Estimated by a model fitted to DFT

formula; functional; remark; work of separation W_sep [J/m²]
film of MoN(10-10) on ThRh3(100); surrogate r²SCAN+rVV10; -; 4.26
film of Bi2Ru2O7(110) on PdCoO2(0001); surrogate r²SCAN+rVV10; -; 2.93
film of Pd4Se(100) on CuBSe2(101); surrogate r²SCAN+rVV10; this method failed a lab check: work of separation; 2.06
film of Ca2SnO4(101) on AgScO2(01-12); surrogate r²SCAN+rVV10; -; 1.25